Calculated results with some random noise added

formula; space group; system; theory; remark; result
Mo; Im-3m; diffusion of Mo-site Au via Mo vacancies, bcc; approximate DFT-r2SCAN; -; barrier to long-range migration in three dimensions 1.39 eV
BAs; F-43m; Fe interstitial migration, zinc-blende, neutral, unpaired electrons: 2; approximate DFT-HSE06; -; barrier to long-range migration in three dimensions 1.97 eV
C; Fd-3m; Ni interstitial migration, diamond-cubic, neutral; approximate DFT-r2SCAN; -; barrier to long-range migration in three dimensions 0.23 eV
SiGe; F-43m; Sb interstitial migration, ordered zinc-blende, -1 charge state; approximate DFT-HSE06; -; ΔE_m for migration in the (1 -1 -1) plane 0.64 eV
Si; Fd-3m; Fe interstitial migration, diamond-cubic, neutral, unpaired electrons: 2; approximate DFT-HSE06; -; barrier to long-range migration in three dimensions 0.88 eV
HfO2; Pca21; diffusion of O-site C via O vacancies, polar orthorhombic, -2 charge state; approximate DFT-r2SCAN; -; migration barrier height along [0 0 1] 2.95 eV
Au; Fm-3m; diffusion of Au-site Al via Au vacancies, fcc; approximate DFT-r2SCAN; -; barrier to long-range migration in three dimensions 0.26 eV
MgO; Fm-3m; As interstitial migration, rock-salt, +3 charge state; approximate DFT-r2SCAN; -; barrier to long-range migration in three dimensions 2.39 eV
GaN; P63mc; Li interstitial migration, wurtzite, +1 charge state; approximate DFT-r2SCAN; -; migration barrier height along [0 0 1] 1.86 eV
SiC; P63mc; diffusion of Si-site Te via Si vacancies, 4H, +1 charge state, unpaired electrons: 1; approximate DFT-HSE06; -; ΔE_m for migration in the (0 0 1) plane 6.28 eV
GaSb; F-43m; Ta interstitial migration, zinc-blende, +1 charge state, unpaired electrons: 2; approximate DFT-r2SCAN; The search reached its limit of time before it had tried every likely hop, so a lower path is likelier than usual; barrier to long-range migration in three dimensions 0.99 eV
ZnTe; F-43m; H interstitial migration, zinc-blende, +1 charge state; approximate DFT-r2SCAN; -; barrier to long-range migration in three dimensions 0.32 eV
ZrSiO4; I41/amd; Ga migration by the interstitial mechanism, zircon-type, charge +1; approximate DFT-HSE06; -; migration barrier height along [0 0 1] 0.21 eV
HfZrO4; Pc; Ar migration by the interstitial mechanism, ordered ferroelectric, charge 0; approximate DFT-HSE06; r2SCAN's barrier changed by -0.35 eV from the smaller supercell to the larger, so it may not be converged in the cell's size; migration barrier height along [0 0 1] 1.39 eV
Si3N4; P63/m; Ag migration by the interstitial mechanism, β-phase, charge +1; approximate DFT-r2SCAN; -; migration barrier height along [0 0 1] 0.17 eV
AlAs; F-43m; Sb migration by the interstitial mechanism, zinc-blende, charge +1; approximate DFT-r2SCAN; -; barrier to long-range migration in three dimensions 0.88 eV